compound, space group, case, theory, remark, result
Sc(101̄0)/monolayer WSe₂ junction, -, -, ML-r²SCAN+rVV10 with HSE06 band edges, this method failed a lab check, φBn 0.85 eV
orthorhombic Rh₂Au₅Ni₅, #47, (112) surface plane, ML-r2SCAN meta-GGA, -, surface formation energy 1.40 J/m²
amorphous Hf45Zr38Sr17 oxide, -, -, ML-r²SCAN with HSE06's shift, a learned potential made the glass; this method failed a lab check, predicted Tauc bandgap Eg 5.34 eV
orthorhombic ZnAgV₃O₉, #19, "vacant O site (Va_O), optimal growth conditions for forming the defect", ML-r²SCAN with HSE06 band edges, further charges may be stable, formation energy for EF in the middle of the band gap 2.02 eV